Formula & Method & Remark & Work of separation [J/m²] \\
\hline
I41/a BaWO4(101) on P-4m2 CdZnTe2(001) [zincblende (100)] & ML-r²SCAN+rVV10 & this method failed a lab check & 0.5 \\
AgScO2 (01-12) (R-3m) on a SiGe (110) (F-43m) substrate & ML-r²SCAN+rVV10 & this method failed a lab check & 1.5 \\
PdAs2 (110) (Pa-3) on a FeF2 (110) (P4_2/mnm) substrate & ML-r²SCAN+rVV10 & this method failed a lab check & 0.9 \\
TiN (100) (Fm-3m) on an OsAs2 (101) (Pnnm) substrate & ML-r²SCAN+rVV10 & this method failed a lab check & 1.7 \\
Co (0001) (P6_3/mmc) on a La2O2S (0001) (P-3m1) substrate & ML-r²SCAN+rVV10 & this method failed a lab check & 1.3 \\
P-3m1 SrMg2N2(0001) on P63/mmc YSF(0001) & ML-r²SCAN+rVV10 & this method failed a lab check & 1.2 \\
IrP3 (100) (Im-3) on a NbB2 (10-11) (P6/mmm) substrate & ML-r²SCAN+rVV10 & this method failed a lab check & 2.2 \\
Pnma MoO3(100) on I-42d SiO2(001) & ML-r²SCAN+rVV10 & this method failed a lab check & 1.0 \\
LaNi2 (100) (Fd-3m) on a Ba2HfS4 (001) (I4/mmm) substrate, coincidence cell 2 & ML-r²SCAN+rVV10 & this method failed a lab check & 1.2 \\
FeAl3Si2 (001) (Pbcn) on a FeSi (100) (P2_13) substrate & ML-r²SCAN+rVV10 & this method failed a lab check & 4.1 \\
CaHBr (001) (P4/nmm) on a C (110) (Fd-3m) substrate & ML-r²SCAN+rVV10 & this method failed a lab check & 0.3 \\
YPt2 (110) (Fd-3m) on a MnPS3 (001) (C2/m) substrate & ML-r²SCAN+rVV10 & this method failed a lab check & 1.2 \\
Au (111) (Fm-3m) on a Ta (100) (Im-3m) substrate, coincidence cell 2 & ML-r²SCAN+rVV10 & this method failed a lab check & 4.0 \\
PbSe (100) (Fm-3m) on a BN (0001) (P6_3/mmc) substrate & ML-r²SCAN+rVV10 & this method failed a lab check & 0.3 \\
Pnna GeAsSe(001) on P42/mnm IrO2(100) & ML-r²SCAN+rVV10 & this method failed a lab check & 0.8 \\
Ca2Sn (100) (Pnma) on a WO3 (001) (P4/nmm) substrate & ML-r²SCAN+rVV10 & this method failed a lab check & 2.2 \\
YOF (0001) (R-3m) on a Ni (111) (Fm-3m) substrate & ML-r²SCAN+rVV10 & this method failed a lab check & 0.7 \\
Mg2Ge (111) (Fm-3m) on an InGaO3 (10-10) (P6_3/mmc) substrate & ML-r²SCAN+rVV10 & this method failed a lab check & 1.4 \\
LaZn5 (11-21) (P6/mmm) on an Ag2ZnSnS4 (103) (I-42m) substrate & ML-r²SCAN+rVV10 & this method failed a lab check & 1.8 \\
ScAlN2 (100) (Pmc2_1) [wurtzite (11-20)] on a Cu (111) (Fm-3m) substrate & ML-r²SCAN+rVV10 & this method failed a lab check & 2.0 \\
F-43m BeS(110) on P42/mnm MgF2(100) & ML-r²SCAN+rVV10 & this method failed a lab check & 0.7 \\
AcH2 (111) (Fm-3m) on a NaAlF4 (010) (Cmcm) substrate & ML-r²SCAN+rVV10 & this method failed a lab check & 0.4 \\
P2/c NiWO4(120) on P63/mmc Ti2AlN(0001) & ML-r²SCAN+rVV10 & this method failed a lab check & 3.9 \\
Pd (110) (Fm-3m) on an InGaN2 (110) (Pmc2_1) [wurtzite (10-10)] substrate & ML-r²SCAN+rVV10 & this method failed a lab check & 2.6 \\